Estimates, from a fitted model

ML-estimated energy gap [eV]
Cd0.99In0.01S: 2.5
CuTlGeO3: 2.3
LiAlSe6P2: 2.6
NdCo0.75Fe0.25O2.985 (Pnma): 1.2
Er3Se2NO11: 4.2
CsZn0.5W1.5O6: 3.9
RbEr0.9Dy0.1S2: 3.8
Mn2Ge2.82Si0.18O8: 3.6
Li6Cd3Sn4Se13: 1.9
WRhYO6: 2.0
Zn0.74Co0.26O: 3.1
K0.8Tl0.2NdGeSe4: 2.1
AuLiSe2 (#162): 0.8
Cs1.6VK0.4AgS4: 1.8
Si0.09Te0.08Pb0.91S0.92: 1.0
K4Ge3Fe6O17: 2.3